# Neural-network predictions for real and hypothetical materials (not calculations)

ML-r2SCAN+rVV10 with HSE06 band edges run on trigonal MgAl2C2 (10-11)/rhombohedral KNdTe2 (10-14) stack (remark: 4f levels left out) finished: valence band offset ΔEv (positive if lower in KNdTe2) = 0.5 eV